# Neural-network predictions for materials that may not exist (not first-principles results)

[ML-r2SCAN] film of largely disordered Zr₃Pt on a-HfO₂, interfacial oxygen 7 nm⁻² (remark: a learned potential made the glass): work per unit area to separate the interface without relaxation = 3.65 J/m²
[ML-HSE06+SOC] Hg₀.₄₃₇₅Cd₀.₅₆₂₅S/GaAs₀.₂₅Sb₀.₇₅ heterostructure (substrate: InP(001)) (remark: this method failed a lab check): valence band offset E_v(Hg₀.₄₃₇₅Cd₀.₅₆₂₅S) − E_v(GaAs₀.₂₅Sb₀.₇₅) = -1.51 eV
[ML-r2SCAN] film of crystalline Mo₃VC₄ on a-ZrO₂ (remark: a learned potential made the glass): work per unit area to separate the interface without relaxation = 1.38 J/m²
[ML-r2SCAN+rVV10 with HSE06 band edges] P42/mnm TiO2(100) on P-3m1 SnS2(0001): valence band offset E_v(TiO₂) − E_v(SnS₂) = -1.04 eV
[ML-r2SCAN] rubidium tantalate [R3m]: ΔE_f = -2.84 eV atom⁻¹
[an ML model of the study of adsorption in HSE06 (starting from r2SCAN+rVV10's structures)] Mg2Ir5PdB2 [C2/m], (100) surface: adsorption energy E_ads of CO calculated with the HSE06 hybrid functional = -2.46 eV
[ML-r2SCAN] Sc₂Sb–N-terminated diamond (100) interface: interface energy = 0.97 J/m²
[ML-r2SCAN+rVV10 with HSE06 band edges] P4/mmm FePt (100) on a Pmc2₁ ScAlN₂ (110) [wurtzite (10-10)] substrate, lattice match 4 (remark: this method failed a lab check): electron Schottky barrier = 2.01 eV
[an ML model of the study of adsorption in HSE06 (starting from r2SCAN's structures)] PbSiO4 [Cmmm], (100) surface: adsorption energy E_ads of CO calculated with the HSE06 hybrid functional = -0.86 eV
[ML-r2SCAN+rVV10] P6₃/mmc NiSb (101̄0)/P6₃22 BaAl₂O₄ (0001) (remark: this method failed a lab check): work of separation = 0.62 J/m²
[ML-r2SCAN, averaged at 300 K, over all directions] MgSi2Se5 [I-4m2]: average hole effective mass = 1.42 m₀
[ML-r2SCAN with HSE06 band edges] ScVO4 [I41/a], Nb on V's site (remark: further charges may be stable): E(-1/0) - E_VBM = 4.03 eV